- As1 Ge1 Te2 Zr4 [P2/m, No. 10]: ML-r2SCAN+rVV10 second-order elastic constant C66 60 GPa